Formula; Space group; Method; Remark; Result
amorphous Hf70Ni16Ta14 oxide; -; ML-r2SCAN+rVV10; a learned potential made the glass; tensile modulus 139 GPa
ZnSe(110) [F-43m]/SiS2(010) [Ibam]; -; ML-r2SCAN+rVV10 with HSE06 band edges; -; VBO (ZnSe − SiS2) 0.83 eV
crystalline V3Ti gate electrode on a-SiO2; -; ML-r2SCAN meta-GGA; a learned potential made the glass; ideal work of separation with unrelaxed surfaces 3.18 J m⁻²
Sc2WN4; Pbam; ML-r2SCAN+rVV10; -; bulk modulus 229 GPa
amorphous silicon yttrium aluminum oxide (Si0.44Y0.34Al0.22O1.72); -; ML-r2SCAN meta-GGA; a learned potential made the glass; formation energy E_f -3.28 eV atom⁻¹
MoP on c-BN(001); -; ML-r2SCAN with HSE06 band edges; this method failed a lab check; Schottky barrier to the conduction band 2.97 eV
SrTiO3/CaSnO3 heterojunction, (001) orientation, at the in-plane lattice constant of PbHfO3; -; an ML model of a dielectric-dependent hybrid with spin–orbit coupling; this method failed a lab check; CBO (CaSnO3 − SrTiO3) 0.07 eV
amorphous aluminum strontium silicon oxide (Al0.61Sr0.28Si0.11O1.415); -; ML-HSE06 hybrid DFT; a learned potential made the glass; estimated gap with tail states 5.07 eV